ML-r2SCANh predicts that Co7HfTa16O48 in Fmmm has a magnetisation of 0.058 T.
ML-r2SCAN meta-GGA predicts that Rb3CrF8 in I-42m has a magnetisation of 0.053 T.
ML-r2SCAN meta-GGA gives Mg2MnRu2Rh in P-1 a magnetisation of 0.004 T.
ML-HSE06 hybrid DFT predicts that CoMg16Si15O48 in P312 has a magnetisation of 0.024 T.